Formula & Space group & Method & Remark & Predicted least direct gap [eV] \\
\hline
CaGa2O4 & No. 178 & ML-HSE06 & - & 4.77 \\
CaVO2(PO4) & No. 14 & ML-HSE06 & - & 4.04 \\
In2VBr5Cl & No. 42 & ML-r2SCAN+U+rVV10 & - & 1.48 \\
WMoSe3S & No. 156 & ML-r²SCAN & - & 0.86 \\
H2FeGaO4 & No. 10 & ML-r2SCAN+U & - & 2.53 \\
Cs16SiSn7Te28Se3 & No. 62 & ML-HSE06+D3 & - & 1.72 \\
Sr4SnAs4 & P-43n & ML-r2SCAN+rVV10 & - & 1.25 \\
Cs6K2LiGePb4Cl19 & No. 13 & ML-r2SCAN+rVV10 & - & 2.94 \\
CsRbC2 & No. 62 & ML-HSE06 & - & 4.86 \\
CsLaGeS4 & No. 11 & ML-HSE06 & - & 3.46 \\
K2B2S5 & No. 63 & ML-r2SCAN+rVV10 & - & 2.85 \\
KSrAlSe3 & No. 9 & ML-r²SCAN & - & 3.22 \\
Sr3Fe2Si3O12 & No. 230 & ML-r2SCAN+U & - & 2.76 \\
Fr2NaIrF6 & No. 225 & ML-r²SCAN & - & 2.81 \\
BaGe2B2O8 & R-3 & ML-HSE06 & - & 6.30 \\
SrLaHfSbO7 & No. 74 & ML-HSE06 & - & 5.15 \\
Al2CdTeS3 & No. 166 & ML-GW (G0W0@r2SCAN) & - & 2.62 \\
PbCaCo2Fe2O7 & No. 1 & ML-HSE06 & - & 2.26 \\
RbBaVS4 & No. 62 & ML-HSE06 & - & 2.40 \\
CaTmTa5S8 & No. 1 & ML-r²SCAN & 4f levels left out & 0.91 \\
CaFe3Ag6Bi5O16 & No. 146 & ML-r²SCAN & - & 1.75 \\
Cs2UTe4 & C2/c & ML-HSE06 & - & 0.86 \\
ScIn2S4 & No. 2 & ML-HSE06 & - & 1.92 \\
C18H26Bi4O10S2 & No. 2 & ML-HSE06 & - & 4.24 \\
CaMnPF & P4/nmm & ML-HSE06 & - & 1.78 \\
Tl2NpF6 & No. 162 & ML-HSE06 & - & 3.92 \\
Sr2Sc2Po5 & No. 62 & ML-r²SCAN & - & 0.95 \\
Ba4CdTe2O10 & No. 36 & ML-HSE06 & - & 2.62 \\
KNa2Be6(BO3)5 & No. 5 & ML-r²SCAN & - & 5.53 \\
SrAl2H8 & No. 12 & ML-HSE06 & - & 5.03 \\
Na16Ce9Ni2SO30 & No. 71 & ML-r²SCAN & - & 0.82 \\
LiYTeS & No. 8 & ML-HSE06 & - & 2.29 \\